Estimates, from a fitted model

For each compound: ML-estimated refractive index; ML-estimated shear modulus [GPa]; ML-estimated band gap [electron volts]
O3PSb = 1.94, 17, 3.8
Cs2Ni2Cr3O12 = 1.94, 20, 1.6
Nb0.6Ta0.4BO4 (space group I4_1/amd) = 2.26, 160, 4.5
Li2.1Sb0.1Se0.9 = 2.22, 27, 2.9
SeFeBi0.2Sm0.8PbO6 = 2.19, 31, 2.3
FeAl(BS3)2 = 2.39, 27, 2.1
Sr2PCl = 2.34, 23, 2.2
RbZrPO5 = 1.73, 48, 5.3
H5C2SClO4 (space group P2_1/c) = 1.67, 8, 4.1
Tl2Pb2Se3O12 = 1.98, 18, 3.9
K2Eu2PbF8 = 1.57, 23, 2.8
Cs2PbI6 = 2.43, 5.3, 1.7
FeH4(ClS)2 (space group C2/m) = 1.88, 12, 3.1
K2SbH4ClO4 = 1.60, 10, 4.4
K2NaCu3F9 = 1.53, 27, 3.2
Ta0.28Sn0.5N0.72O1.5 = 2.06, 40, 3.1